| Crystal | Theory | Interfacial separation [angstrom] |
|---|---|---|
| Y(0001) on CdF2(111) (fluorite structure) | ML-r²SCAN+rVV10 | 1.30 |
| TiN(001) on MgB2(10−11) (aluminium diboride structure) | ML-r²SCAN+rVV10 | 2.00 |
| Ta (110)/MoB₂ (101̄4) | ML-r²SCAN+rVV10 | 1.77 |
| Bi (0001)/Sr-terminated SrSnO₃ (010) | ML-r²SCAN+rVV10 | 3.01 |
| Mo(110) on KBr(001) (rock salt structure) | ML-r²SCAN+rVV10 | 2.85 |
| CuAu (101)/B-terminated TaB₂ (0001) | ML-r²SCAN+rVV10 | 2.00 |
| Bi(0001) on MgTiO3(0001) (ilmenite structure) | ML-r²SCAN+rVV10 | 2.59 |
| Ag(001) on PbF2(111) (fluorite structure) | ML-r²SCAN+rVV10 | 2.38 |
| TiAl (101)/B₂O₃ (011̄1) | ML-r²SCAN+rVV10 | 1.90 |
| V (110)/bixbyite-type In₂O₃ (110) | ML-r²SCAN+rVV10 | 1.01 |
| W(110) on Mo2N(101) (anti-anatase structure) | ML-r²SCAN+rVV10 | 1.51 |
| Sn (100)/BiOCl (001) | ML-r²SCAN+rVV10 | 3.27 |